Machine-learning estimates for real and hypothetical materials.

Compound & Symmetry & Case & Method & Remark & Result \\
\hline
DyFe2B2 & I4/mmm, tetragonal & (211) facet & ML-GGA-PBEsol & - & WF 3.72 eV \\
amorphous Co$_{76}$Ga$_{9}$B$_{15}$ & - & - & ML-r²SCAN & a learned potential made the glass & density 8.45 g/cm3 \\
SrZr0.25Sn0.75O3/PbTiO3 on Sr0.5Ca0.5HfO3(001) & - & - & an ML model of a dielectric-dependent hybrid + SOC & this method failed a lab check & band offset VBM(SrZr$_{0.25}$Sn$_{0.75}$O$_{3}$) − VBM(PbTiO$_{3}$) -1.77 eV \\
(100)-oriented MgSiO$_{3}$ surface & Pnma & from the bulk band edges & ML-HSE06 & - & ionization potential 8.51 eV \\
NiP/Si(111) Schottky contact, with segregated Sn & - & - & ML-r²SCAN & - & specific interfacial energy 0.93 J/m^2 \\
OsO$_{2}$/InAlAs$_{2}$(001) Schottky contact & - & - & ML-r2SCAN with HSE06 band edges & this method failed a lab check & n-type Schottky barrier height 0.79 eV \\
MnRh4In3 & Pmmm & - & ML-r²SCAN & - & shear modulus of elasticity 75 GPa \\
Sb(0001) on PbWO4(001) (scheelite structure) & - & - & ML-r2SCAN+rVV10 with HSE06 band edges & - & n-type Schottky barrier height 1.23 eV \\
Ir(001) on Ti-ended Ti2SC(0001) (211 MAX structure) & - & - & ML-r2SCAN+rVV10 & this method failed a lab check & W$_{sep}$ 6.31 J/m^2 \\
(013)-oriented C$_{4}$GeSb surface & Pnma & - & ML-r²SCAN & - & WF 4.45 eV \\
orthorhombic Sr$_{2}$Ta$_{2}$O$_{7}$(010) with a cubic FeCo(110) overlayer & - & - & ML-r2SCAN+rVV10 & this method failed a lab check & W$_{sep}$ 1.00 J/m^2 \\
TiN(001) in contact with Nb$_{2}$O$_{5}$(100) & - & - & ML-r2SCAN+rVV10 & this method failed a lab check & W$_{sep}$ 1.39 J/m^2 \\
Ti9Cr8PtC10 & Pmmm & - & ML-GGA-PBEsol & - & bulk elastic modulus 253 GPa \\
La$_{2}$YB$_{3}$N$_{6}$ & P$\bar{1}$ & - & ML-r²SCAN & - & hole mass 1.59 m_e \\
Zn3P2 & Ia-3 & (111) surface & ML-r²SCAN & - & ionization potential 4.60 eV \\
CuRhO$_{2}$ & R$\bar{3}$m & cobalt on the rhodium site, in the growth that favours it most & ML-r2SCAN with HSE06 band edges & further charges may be stable & defect formation energy E^f for a mid-gap Fermi level 0.26 eV \\
Ca3Ti2SiF18 & P-6m2 & - & ML-r2SCAN+U and HSE06 & - & static ε$_{r}$ 7.6 \\
GaAs$_{0.4375}$P$_{0.5}$Sb$_{0.0625}$/GaP$_{0.625}$As$_{0.375}$ heterostructure, strained to GaAs (001) & - & - & ML-HSE06 + SOC & this method failed a lab check & band offset CBM(GaAs$_{0.375}$P$_{0.625}$) − CBM(GaAs$_{0.4375}$P$_{0.5}$Sb$_{0.0625}$) -0.03 eV \\
amorphous 31B$_{2}$O$_{3}$·24Al$_{2}$O$_{3}$·45SiO$_{2}$ & - & - & ML-r²SCAN & a learned potential made the glass & low-frequency dielectric constant 4.57 \\
LaAl0.75Sc0.25O3/PbTiO3 on KNbO3(001) & - & - & an ML model of a dielectric-dependent hybrid + SOC & this method failed a lab check & band offset VBM(LaAl$_{0.75}$Sc$_{0.25}$O$_{3}$) − VBM(PbTiO$_{3}$) -1.11 eV \\
PuBr$_{2}$Cl$_{2}$ & C2 & - & ML-HSE06 & - & estimated energy gap 2.02 eV \\
Ag2MgSnTe4 & I-42m & at 300 K & ML-r2SCAN+rVV10 & - & κ$_{L}$ (isotopically pure) 1.04 W/mK \\
Ga7Ge & Fm-3m & - & ML-r²SCAN & without LO-TO splitting & highest optical phonon frequency at Γ 191 cm^-1 \\
amorphous 59.5ZnO·37.9GeO$_{2}$·2.6In$_{2}$O$_{3}$ & - & - & ML-r²SCAN & a learned potential made the glass & low-frequency dielectric constant 11.2 \\
WMoS$_{4}$ & Amm2 & fluorine on the sulfur site & ML-r2SCAN+rVV10 with HSE06 band edges & further charges may be stable & transition level ε(0/-1) measured from the VBM 1.40 eV \\
CsRb$_{2}$Ca$_{2}$PaGeSe$_{7}$ & P2/m & - & ML-r2SCAN+rVV10 & - & hole mass 2.29 m_e \\
Y8CoGa2 & C2/m & - & ML-HSE06 & - & estimated energy gap 0.00 eV \\
Zr & P6$_{3}$/mmc & dilute Ta impurity & ML-r²SCAN & - & solution energy E$_{sol}$ (elemental solute reference) 0.73 eV \\
ZrO$_{2}$ covered by crystalline Cr$_{3}$Pt, interfacial oxygen 4.5 nm⁻² & - & - & ML-r²SCAN & a learned potential made the glass; this method failed a lab check & eWF 4.52 eV \\
MgMnCu3Te2As6 & Pm & - & ML-r²SCAN & - & estimated energy gap 0.00 eV \\
Y5As4S & I4/m & (112) surface & ML-r²SCAN & - & E$_{surf}$ 0.81 J/m^2 \\
BiZrO$_{4}$ & P$\bar{1}$ & - & ML-r²SCAN & - & average electron effective mass 1.17 m_e \\